Output of a DFT surrogate for real and hypothetical materials:

compound  functional  remark  n-type Schottky barrier height [eV]
TaRu(101) on a BaZnOS(010) substrate  ML-r²SCAN+rVV10 with HSE06 band edges  this method failed a lab check  0.58
tetragonal YSi₂(001) on a La₂O₂S(0001) substrate  ML-r²SCAN+rVV10 with HSE06 band edges  this method failed a lab check  1.19
MgPd(111) on a KSmS₂(101̄1) substrate  ML-r²SCAN+rVV10 with HSE06 band edges  this method failed a lab check; 4f levels left out  0.66
PdCoO₂(011̄5) on a ZnF₂(100) substrate  ML-r²SCAN+rVV10 with HSE06 band edges  this method failed a lab check  1.61
Nb₂Se(100) on an AgAlTe₂(101) substrate  ML-r²SCAN+rVV10 with HSE06 band edges  this method failed a lab check  1.03
P63/mmc Zr3Al3C5(0001) on R-3m KPrTe2(10-14)  ML-r²SCAN+rVV10 with HSE06 band edges  this method failed a lab check; 4f levels left out  0.28
Y₂C(101̄4) on a PbSe(100) substrate  ML-r²SCAN+rVV10 with HSE06 band edges  this method failed a lab check  -0.25
ZrSiSe(001) on a RuAl₂(101) substrate  ML-r²SCAN+rVV10 with HSE06 band edges  this method failed a lab check  0.71
Nb₂B₃(010) on a RbErO₂(101̄4) substrate  ML-r²SCAN+rVV10 with HSE06 band edges  this method failed a lab check; 4f levels left out  0.74
Co₂Si(100) on a MgCN₂(011̄2) substrate  ML-r²SCAN+rVV10 with HSE06 band edges  this method failed a lab check  2.40
Fm-3m Au(100) on F-43m TiPtGe(110)  ML-r²SCAN+rVV10 with HSE06 band edges  this method failed a lab check  1.01
Im-3m W(110) on F-43m BP(110)  ML-r²SCAN+rVV10 with HSE06 band edges  this method failed a lab check  1.02
FePt(101) on a cubic ZrO₂(111) substrate  ML-r²SCAN+rVV10 with HSE06 band edges  this method failed a lab check  1.55
Cmcm YGe(010) on P21/c Ba2TiO4(10-1)  ML-r²SCAN+rVV10 with HSE06 band edges  this method failed a lab check  1.23
TmAu(110) on a PoO₂(110) substrate  ML-r²SCAN+rVV10 with HSE06 band edges  this method failed a lab check; 4f levels left out  -0.14
P63/mmc Mg(0001) on I-42d AgAlS2(101)  ML-r²SCAN+rVV10 with HSE06 band edges  this method failed a lab check  1.09